These calculated values have been blurred a little, so none is exact

crystal, space group, case, functional, remark, "-2/-3 level, VBM-referenced [eV]"
wurtzite BeO, P63mc, B_Be-F_O complex, approximate HSE06, B_Be–F_O(-3) can rearrange into a lower defect; B_Be–F_O can rearrange into a lower defect, 8.28